Surrogate-model predictions

P63/mmc Ta3AlC2(0001) on Fm-3m ScS(100) by ML-r2SCAN+rVV10 -> work of separation 2.34 J/m²
Cmcm YBO3(100) on P-4m2 HgCdTe2(112) [zincblende (110)] by ML-r2SCAN+rVV10 -> work of separation 0.68 J/m²
cubic Ge (111)/cubic Rb2PtCl6 (111) interface by ML-r2SCAN+rVV10 -> work of separation 0.55 J/m²
Cr (110)/HfGeO4 (112) interface by ML-r2SCAN+rVV10 (remark: this method failed a lab check: a work of adhesion's change between two substrates) -> work of separation 2.78 J/m²
cubic YPt3 (110)/rhombohedral MoB2 (10-14) interface by ML-r2SCAN+rVV10 -> work of separation 4.2 J/m²
tetragonal Nb4O5 (100)/hexagonal Mg (0001) interface by ML-r2SCAN+rVV10 -> work of separation 2.06 J/m²
cubic CoSi2 (111)/cubic YZn (111) interface by ML-r2SCAN+rVV10 -> work of separation 2.88 J/m²
orthorhombic PtSi (100)/orthorhombic Cu2SnTe3 (010) interface by ML-r2SCAN+rVV10 -> work of separation 1.29 J/m²
orthorhombic CaZrO3 (010)/orthorhombic AlInN2 (100) [wurtzite (11-20)] interface by ML-r2SCAN+rVV10 -> work of separation 2.87 J/m²
cubic ScSe (100)/tetragonal AlGaAs2 (112) [zincblende (110)] interface by ML-r2SCAN+rVV10 (remark: this method failed a lab check: work of separation) -> work of separation 0.86 J/m²
Ir (111)/IrSi (011) interface by ML-r2SCAN+rVV10 (remark: this method has passed no lab check, and failed one on pairs that react) -> work of separation 3.77 J/m²
P63/mmc ZrNi3(10-10) on Pmmn Cu3Al(001) by ML-r2SCAN+rVV10 -> work of separation 4.29 J/m²
Ca (111)/Li-terminated LiAlO2 (101) interface by ML-r2SCAN+rVV10 (remark: this method failed a lab check: a work of adhesion's change between two substrates) -> work of separation 0.72 J/m²
orthorhombic HfSi2 (010)/cubic Cs2SnCl6 (111) interface by ML-r2SCAN+rVV10 (remark: this method failed a lab check: work of separation) -> work of separation 1.7 J/m²
α-Pt2Si (100)/orthorhombic LiC (101) interface by ML-r2SCAN+rVV10 (remark: this method failed a lab check: work of separation) -> work of separation 1.24 J/m²
orthorhombic ScGe2 (021)/antifluorite Rh2P (110) interface by ML-r2SCAN+rVV10 -> work of separation 2.74 J/m²
cubic RbCaF3 (110)/cubic RbCl (100) interface by ML-r2SCAN+rVV10 -> work of separation 0.35 J/m²
cubic Ir3Ge7 (100)/CsCl-type ThTe (100) interface by ML-r2SCAN+rVV10 -> work of separation 3.57 J/m²
tetragonal NbPd3 (112)/tetragonal Hf3Ge2 (110) interface by ML-r2SCAN+rVV10 -> work of separation 4.08 J/m²
cubic HfRu (110)/cubic TbHg (111) interface by ML-r2SCAN+rVV10 -> work of separation 2.99 J/m²
cubic La (100)/hexagonal BaAg5 (11-21) interface by ML-r2SCAN+rVV10 -> work of separation 1.84 J/m²
orthorhombic Mo2C (111)/orthorhombic CaH2 (100) interface by ML-r2SCAN+rVV10 (remark: this method failed a lab check: work of separation) -> work of separation 2.19 J/m²
tetragonal WB (001)/marcasite-type CuSe2 (101) interface by ML-r2SCAN+rVV10 -> work of separation 1.94 J/m²
orthorhombic CuTe (001)/monoclinic LaNbO4 (110) interface by ML-r2SCAN+rVV10 (remark: this method failed a lab check: work of separation) -> work of separation 0.42 J/m²